{"compound": "H15 Sb5 Sm6 Y4", "space_group": "R3m, rhombohedral", "method": "ML-r²SCAN", "remark": "4f levels left out", "estimated E_g (with SOC) [eV]": 0.47}
{"compound": "RbAuUTe3", "space_group": "Cmcm", "method": "ML-HSE", "estimated E_g (with SOC) [eV]": 1.09}
{"compound": "Er4I5", "space_group": "C2/m", "method": "ML-r2SCAN+rVV10", "remark": "4f levels left out", "estimated E_g (with SOC) [eV]": 0.31}
{"compound": "C6 Cs2 Fe1 N6 Yb1", "space_group": "Fm3̄m, cubic", "method": "ML-HSE", "estimated E_g (with SOC) [eV]": 1.82}
{"compound": "As1 Ba2 Se5", "space_group": "Pbam, orthorhombic", "method": "ML-r2SCAN+rVV10", "estimated E_g (with SOC) [eV]": 0.00}
{"compound": "KLiCdSe2", "space_group": "Imm2", "method": "ML-HSE", "estimated E_g (with SOC) [eV]": 2.42}
{"compound": "Al3 O7 Rb2", "space_group": "P2₁/m, monoclinic", "method": "ML-HSE", "estimated E_g (with SOC) [eV]": 4.60}
{"compound": "As2 I6 K2 Se1 Sn2", "space_group": "Pc, monoclinic", "method": "ML-r2SCAN+rVV10", "estimated E_g (with SOC) [eV]": 0.95}
{"compound": "O7 Pb1 Ta2 Tl2", "space_group": "I4/mmm, tetragonal", "method": "ML-r²SCAN", "estimated E_g (with SOC) [eV]": 2.25}
{"compound": "Ga2 Ni1 Sb3", "space_group": "P3m1, trigonal", "method": "ML-r²SCAN", "estimated E_g (with SOC) [eV]": 0.00}
{"compound": "Ba5O", "space_group": "Cm", "method": "ML-r²SCAN", "estimated E_g (with SOC) [eV]": 0.01}
{"compound": "Ag15 Al4 In2", "space_group": "Pmm2, orthorhombic", "method": "ML-r²SCAN", "estimated E_g (with SOC) [eV]": 0.00}